Surrogate-model predictions

Crystal  Method  Remark  Work of separation [J/m²]
film of Zn(0001) on Cu₂O(111)  ML-estimated r2SCAN+rVV10  this method failed a lab check: work of separation  1.33
film of V₃B₄(110) on Pb₂OClF(111)  ML-estimated r2SCAN+rVV10  this method failed a lab check: work of separation  1.67